Calculated results with some random noise added

With approximate DFT-HSE06, we obtain for a vacancy of O next to interstitial H in tetragonal SrTiO3 (I4/mcm) (remark: sensitive to the host's soft mode; the perfect host can distort, which the reference lacks) a binding energy (positive if they attract) (Fermi level at mid-gap) of 0.17 eV.
Calculations on Fe on Ga's site next to Sn on Ga's site in beta-Ga2O3 (C2/m) with approximate DFT-HSE06 yield a binding energy (positive if they attract) (Fe_Ga(0) + Sn_Ga(+1) → Fe_Ga–Sn_Ga(+1)) of 0.29 eV.
With approximate DFT-HSE06, we obtain for a complex of an oxygen-site vacancy and substitutional phosphorus on the silicon site in zircon-type ZrSiO$_4$ a binding energy (positive if they attract) (P_Si(+1) + v_O(-1) → P_Si–v_O(0)) of 1.78 eV.
With approximate DFT-HSE06, we obtain for Be on B's site next to Be on B's site in BN (F-43m) a binding energy (positive if they attract) (Fermi level at the conduction band's bottom) of -0.59 eV.
With approximate DFT-HSE06, we obtain for N on S's site next to Ta on W's site in 2H-WS2 (P63/mmc) a binding energy (positive if they attract) (N_S(0) + Ta_W(-1) → N_S–Ta_W(-1)) of 0.21 eV.
With approximate DFT-HSE06, we obtain for a complex of substitutional yttrium on the zirconium site and substitutional magnesium on the hafnium site in ordered Hf$_{0.5}$Zr$_{0.5}$O$_2$ (#7) (ordered arrangement of the alloy atoms) (remark: the host may rearrange around Mg_Hf–Y_Zr(+1); the host may rearrange around Mg_Hf(+1); a lower state of Mg_Hf(+1) may be missing) a binding energy (positive if they attract) (Mg_Hf(+1) + Y_Zr(0) → Mg_Hf–Y_Zr(+1)) of 0.45 eV.
Calculations on an oxygen divacancy in alpha-quartz GeO$_2$ (#152) with approximate DFT-HSE06 (remark: v_O–v_O(+4) may not be converged) yield a binding energy (positive if they attract) (v_O(+2) + v_O(+2) → v_O–v_O(+4)) of -0.32 eV.
With approximate DFT-HSE06, we obtain for Si on As's site next to interstitial H in zinc-blende GaAs (F-43m) a binding energy (positive if they attract) (Fermi level at the conduction band's bottom) of -0.04 eV.
Calculations on a complex of a nitrogen-site vacancy and substitutional carbon on the gallium site in GaN with approximate DFT-HSE06 (remark: C_Ga–v_N can rearrange into a lower defect) yield a binding energy (positive if they attract) (C_Ga(+1) + v_N(+1) → C_Ga–v_N(+2)) of 0.69 eV.
With approximate DFT-HSE06, we obtain for a complex of substitutional zirconium on the aluminum site and substitutional germanium on the aluminum site in sapphire (Al$_2$O$_3$) a binding energy (positive if they attract) (Ge_Al(+1) + Zr_Al(+1) → Ge_Al–Zr_Al(+2)) of -0.62 eV.
With approximate DFT-HSE06, we obtain for a complex of an interstitial oxygen atom and substitutional carbon on the silicon site in β-Si$_3$N$_4$ (remark: C_Si–O_i(0) can rearrange into a lower defect; C_Si–O_i can rearrange into a lower defect) a binding energy (positive if they attract) (C_Si(0) + O_i(0) → C_Si–O_i(0)) of 1.59 eV.
Calculations on a complex of substitutional tin on the silicon site and substitutional tin on the silicon site in alpha-quartz SiO$_2$ with approximate DFT-HSE06 yield a binding energy (positive if they attract) (Sn_Si(0) + Sn_Si(0) → Sn_Si–Sn_Si(0)) of 0.24 eV.
With approximate DFT-HSE06, we obtain for Ge on Al's site next to O on N's site in wurtzite AlN (P63mc) a binding energy (positive if they attract) (between neutral defects) of 3.78 eV.
Calculations on a vacancy of Ge next to a vacancy of Ge in diamond-cubic Ge (Fd-3m) with approximate DFT-HSE06 yield a binding energy (positive if they attract) (v_Ge(-2) + v_Ge(-1) → v_Ge–v_Ge(-3)) of 1.27 eV.
With approximate DFT-HSE06, we obtain for a complex of an interstitial carbon atom and a substitutional zinc dopant in Si (remark: Zn_Si–C_i can rearrange into a lower defect) a binding energy (positive if they attract) (Zn_Si(-2) + C_i(0) → Zn_Si–C_i(-2)) of 1.36 eV.
Calculations on a complex of an interstitial hydrogen atom and substitutional carbon on the arsenic site in CuAu-I ordered In$_{0.5}$Ga$_{0.5}$As (#115) (ordered arrangement of the alloy atoms) with approximate DFT-HSE06 yield a binding energy (positive if they attract) (C_As(-1) + H_i(+1) → C_As–H_i(0)) of 1.16 eV.